| Crystal | Theory | Remark | ΔEf [eV atom⁻¹] |
|---|---|---|---|
| amorphous In–Ga–Te–S (36 at.% In, 23 at.% Ga, 12 at.% Te and 29 at.% S) | ML-r2SCAN+rVV10 | a learned potential made the glass | -0.39 |
| amorphous Ti0.55Al0.45Ox | ML-r2SCAN+rVV10 | a learned potential made the glass | -3.27 |
| amorphous Ge5Te36S59 | ML-r2SCAN+rVV10 | a learned potential made the glass | 0.07 |
| amorphous Mg–La–P (52 at.% Mg, 36 at.% La and 12 at.% P) | ML-r²SCAN | a learned potential made the glass | -0.30 |
| amorphous In0.67Zn0.18Sn0.08Zr0.07Ox | ML-r2SCAN+rVV10 | a learned potential made the glass | -1.89 |
| amorphous Hf50Si33Al17 oxide | ML-r2SCAN+rVV10 | a learned potential made the glass | -3.36 |
| amorphous Te0.6Ta0.36Ti0.04Ox | ML-r2SCAN+rVV10 | a learned potential made the glass | -1.93 |
| amorphous hafnium niobium strontium oxynitride (Hf0.38Nb0.32Sr0.3O1.447N0.276) | ML-r2SCAN+rVV10 | a learned potential made the glass | -3.06 |
| amorphous Hf0.56Al0.44Ox | ML-r2SCAN+rVV10 | a learned potential made the glass | -3.53 |
| amorphous Si–Te–Se (37 at.% Si, 28 at.% Te and 35 at.% Se) | ML-r2SCAN+rVV10 | a learned potential made the glass | -0.19 |
| amorphous As–Te–S (11 at.% As, 77 at.% Te and 12 at.% S) | ML-r2SCAN+rVV10 | a learned potential made the glass | 0.11 |
| amorphous Ta–Ti–C (53 at.% Ta, 28 at.% Ti and 19 at.% C) | ML-r²SCAN | a learned potential made the glass | -0.15 |
| amorphous P0.41Hf0.34W0.25Ox | ML-r2SCAN+rVV10 | a learned potential made the glass | -2.75 |
| amorphous Hf82Ge18 oxide | ML-r2SCAN+rVV10 | a learned potential made the glass | -3.37 |
| amorphous Ca0.36B0.34Si0.3Ox | ML-r2SCAN+rVV10 | a learned potential made the glass | -3.00 |
| amorphous Ti46Zr34Al17Ge3 oxide | ML-r2SCAN+rVV10 | a learned potential made the glass | -3.37 |
| amorphous As75H13N12 at 2.137 g/cm³ | ML-r2SCAN+rVV10 | a learned potential made the glass | 0.14 |
| amorphous Zr0.57Al0.36Mg0.07Ox | ML-r2SCAN+rVV10 | a learned potential made the glass | -3.48 |
| amorphous Ge–As–Te (42 at.% Ge, 30 at.% As and 28 at.% Te) | ML-r2SCAN+rVV10 | a learned potential made the glass | 0.10 |
| amorphous Ge–Sb–Te–Se (8 at.% Ge, 24 at.% Sb, 61 at.% Te and 7 at.% Se) | ML-r2SCAN+rVV10 | a learned potential made the glass | 0.01 |
| amorphous La54Te46 oxide | ML-r2SCAN+rVV10 | a learned potential made the glass | -2.51 |
| amorphous Al–H (82 at.% Al and 18 at.% H, ρ = 2.053 g/cm³) | ML-r2SCAN+rVV10 | a learned potential made the glass | 0.07 |
| amorphous GeGaAlOx (Ge:Ga:Al = 78:14:8) | ML-r2SCAN+rVV10 | a learned potential made the glass | -1.83 |
| amorphous silicon-boron-nitrogen (38 at.% Si, 27 at.% B and 35 at.% N, ρ = 2.555 g/cm³) | ML-r2SCAN+rVV10 | a learned potential made the glass | -0.50 |